Estimates, from a fitted model

# ML-estimated bulk modulus [GPa]; ML-estimated average volume per atom [Å³/atom]; ML-estimated thermal conductivity [W/(m K)]
MgRe2O4: 170 11.6 6.9
Nd2GdPSO10: 120 12.9 2.19
Hg(GeN)2: 66 16.5 8.2
Er2ZrGe4P6: 80 19.4 6.0
Ba7Ti2Ge3P2O20: 90 15.0 1.80
Fe2GeC: 170 10.6 11.1
Ti3GaN: 170 13.7 15.8
MgMo0.81W2.19S4: 110 17.1 4.16